At the ML-DFT-HSE06 level, a vacancy on the scandium sublattice in monoclinic K3Y2ScSe6 (space group C2/m) (remark: further charges may be stable) shows a transition level above valence band (0/-1) of 0.7 eV.
At the ML-r2SCAN with HSE06 band edges level, vanadium substituting for scandium in cubic scandium fluoride (ScF3) (space group Pm-3m) (remark: further charges may be stable) shows a transition level above valence band (0/-1) of 7.1 eV.
At the ML-DFT-HSE06 level, an oxygen interstitial in orthorhombic (H3O)LiSO4 (space group Pna21) (remark: further charges may be stable) shows a transition level above valence band (0/-1) of 2.9 eV.
At the ML-r2SCAN+rVV10 with HSE06 band edges level, antimony substituting for tellurium in rhombohedral BiSiTe3 (space group R-3) (remark: further charges may be stable) shows a transition level above valence band (0/-1) of 0.0 eV.
At the ML-r2SCAN with HSE06 band edges level, a vacancy on the silver sublattice in orthorhombic Ag2PdS3 (space group P212121) (remark: further charges may be stable) shows a transition level above valence band (0/-1) of 0.0 eV.
According to ML-DD-RSH-CAM, N on O's site in Ba5Pt2O9 (space group P321) (remark: further charges may be stable) has a transition level above valence band (0/-1) of 2.6 eV.
At the ML-DFT-HSE06 level, interstitial Ca in Ca3MgPb12Se16 (space group P1) (remark: further charges may be stable) shows a transition level above valence band (0/-1) of 1.4 eV.
At the ML-DD-RSH-CAM level, a vacancy on the tellurium sublattice in triclinic Mg2UCd2GeTe8 (space group P-1) (remark: further charges may be stable) shows a transition level above valence band (0/-1) of 1.2 eV.